Machine-learning estimates, not calculations

Within ML-estimated HSE06, Cᵢ-Fᵢ in wurtzite zinc oxide (#186) (remark: shallow levels aren't counted) is found to have a (+/0) thermodynamic transition level above the valence band edge of 1.82 eV.